# Surrogate-model predictions for known or invented materials

ML-r2SCAN gives glassy Hf0.41Al0.39Si0.2O0.72N0.72 (remark: a learned potential made the glass) a static dielectric constant of 14.8.

ML-r2SCAN predicts that glassy Si18Se69S13 (at.%) (remark: a learned potential made the glass) has a static dielectric constant of 6.25.

ML-r2SCAN predicts that glassy Ge91Sb9 (at.%) (remark: a learned potential made the glass) has a static dielectric constant of 24.9.

ML-r2SCAN gives amorphous Ta52Y36Si12 oxide (remark: a learned potential made the glass) a static dielectric constant of 16.6.

ML-r2SCAN predicts that glassy Ta2O5–Al2O3 (71 mol% Ta2O5, 29 mol% Al2O3) (remark: a learned potential made the glass) has a static dielectric constant of 14.2.

ML-r2SCAN gives amorphous Hf45Si32Zr23 oxynitride with 23% N (remark: a learned potential made the glass) a static dielectric constant of 16.3.

ML-r2SCAN predicts that melt-quenched amorphous Sr54Co25Cu21 (at.%, 2.343 g/cm3) (remark: a learned potential made the glass) has a static dielectric constant of 14.6.

ML-r2SCAN predicts that amorphous Hf82Al18 oxynitride with 40% N (remark: a learned potential made the glass) has a static dielectric constant of 21.6.

ML-r2SCAN gives glassy In2O3–Y2O3–SnO2 (55.7 mol% In2O3, 18.3 mol% Y2O3, 26.1 mol% SnO2) (remark: a learned potential made the glass) a static dielectric constant of 16.5.

ML-r2SCAN predicts that amorphous Co42Sn40Si18 oxide (remark: a learned potential made the glass) has a static dielectric constant of 11.8.

ML-r2SCAN gives glassy P0.71La0.25Si0.04O1.46N0.51 (remark: a learned potential made the glass) a static dielectric constant of 9.7.

ML-r2SCAN predicts that glassy Al7S93 (at.%) (remark: a learned potential made the glass) has a static dielectric constant of 4.97.

ML-r2SCAN gives amorphous In61Sn27Cu12 oxide (remark: a learned potential made the glass) a static dielectric constant of 15.8.

ML-r2SCAN predicts that amorphous Ta88La12 oxynitride with 90% N (remark: a learned potential made the glass) has a static dielectric constant of 26.2.

ML-r2SCAN predicts that glassy La2O3–CaO (58.7 mol% La2O3, 41.3 mol% CaO) (remark: a learned potential made the glass) has a static dielectric constant of 23.1.

ML-r2SCAN predicts that glassy ZnO–SnO2–P2O5 (49.1 mol% ZnO, 33.9 mol% SnO2, 17 mol% P2O5) (remark: a learned potential made the glass) has a static dielectric constant of 10.6.